Values estimated by a neural network for possibly hypothetical materials (not simulated directly):

crystal, symmetry, theory, remark, result
amorphous SiO2/HfO2 with an oxide layer of 75% Mo and 25% Pb, -, ML-DFT (r2SCAN), a learned potential made the glass; this method failed a lab check; the HfO2 is largely crystalline, ΔV_th -0.473 V
FrCs7Na7LiAs16Pd8, Cmcm, ML-hybrid DFT (HSE06), -, predicted electronic band gap 1.24 eV
SrY4Si3O13, P63, ML-hybrid DFT (HSE06), -, predicted electronic band gap 6.50 eV
PbSb2S4, R-3m, ML-r2SCAN and r2SCAN+rVV10, -, ε_∞ 15.1